ML-r2SCAN+rVV10 and r2SCAN gives AgInSSe (space group I212121) a Fröhlich electron-phonon coupling parameter for holes of 0.67.